# Predictions of a model fitted to DFT for materials that may not exist (not first-principles results)

We ran ML-r²SCAN on orthorhombic La3Ir2Ag3 (space group No. 63) and found that its volume-normalized absorption cross section of a small nanosphere in water (700–1350 nm) is 5.64 μm²/μm³. When Al2Pd5Ni (space group I4/mmm) is calculated with ML-r²SCAN, the N(EF) is 0.594 per eV per atom. We ran ML-r²SCAN on hexagonal AcSeF (space group No. 187) and found that its phonon band center is 160 cm-1. When CePuCd2F12 (space group I213) is calculated with ML-r²SCAN, the electron DOS effective mass is 31 m_0. When SiC2N4(100) with a ZrGeTe4(010) overlayer is calculated with ML-r²SCAN+rVV10, the interface dipole (ID) is -1.73 eV. When pyrochlore Er2Sn2O7 (absolute temperature 300 K) is calculated with ML-r²SCAN, the median mean free path of heat carriers is 39 nm. We ran ML-r²SCAN on Cr2GeSiS6 (space group R3) and found that its energy difference from the first conduction band to the next with the same spin is 0.25 eV. When rhombohedral YMn6CuP6 (space group No. 160) is calculated with ML-r²SCAN, the elastic modulus c13 is 39 GPa. When hexagonal Rh2Pt5Ca (space group No. 194) is calculated with ML-r²SCAN, the binding energy per atom relative to free atoms (SOC included) is 5.13 eV/atom. When tetragonal Ca11(CN2)2N6 (space group No. 136) is calculated with ML-r²SCAN shifted to the HSE06 gap, the refractive index for 589 nm light polarised normal to the c axis is 2.43. When Sr6SAg5 (space group Cmmm) is calculated with ML-r²SCAN, the lowest principal unscreened plasma frequency is 3.28 eV. When a neutral O vacancy in Zr5TiCd2NO (space group P-62m) (O-rich) is calculated with ML-r²SCAN, the unrelaxed defect formation energy is 6.4 eV. We ran ML-r²SCAN on orthorhombic YBiO2Te (space group No. 36) and found that its m_pol (holes) is 1.09 m_0. When monoclinic SrTiSiO5 (space group No. 15) is calculated with ML-r²SCAN, the hole polaron coupling constant (Froehlich alpha) is 5.7. When monoclinic ordered Sr1.5Ca0.5GeO4 (space group No. 15) (absolute temperature 300 K) is calculated with ML-r²SCAN, the median mean free path of heat carriers is 3.7 nm. We ran ML-r²SCAN on orthorhombic Sr3U2O9 (space group No. 62) and found that its average sound velocity is 2.86 km s⁻¹.